Approximate values from a learned model for possibly hypothetical materials

Crystal; Symmetry; Case; Functional; Remark; Result
Ba2Ca(BO3)2; No. 12; at 300 K; ML-r²SCAN; -; κ_lat without phonon-isotope scattering 2.75 W m⁻¹ K⁻¹
PbGa2S4 (lead gallium sulfide); No. 70; -; ML-r²SCAN+rVV10, quasi-harmonic to first order; -; mean linear thermal expansion coefficient at 300 K from r2SCAN 14.5 ppm/K
amorphous Si–Zr–O–N (34.1 at.% Si, 3.8 at.% Zr, 34.8 at.% O and 27.3 at.% N); -; -; ML-r²SCAN; a learned potential made the glass; ε(0) 7.13
HfZrTa2Ge2 (hafnium zirconium tantalum germanide); No. 5; -; ML-r²SCAN; -; estimated band gap 0.00 eV